Values estimated by a neural network for known or invented materials (not calculations)

Al3MgAc in I-4m2, tetragonal was studied in ML-DFT (r2SCAN), where its colour parameter L* equals 81.9.

Fe24GaZn3Y12Gd36 in I-4m2, tetragonal was studied in ML-DFT (r2SCAN), where its d ln M/d ln V equals 0.29.

Within ML-DFT (r2SCAN), Sn4In4Mg in I4/mmm, tetragonal is found to have an Im ε_inter at ħω = 1.25 eV of 59.4.

NaSi19O18H15 in P1, triclinic was studied in ML-DFT (r2SCAN), where its Young's modulus of elasticity equals 30.1 GPa.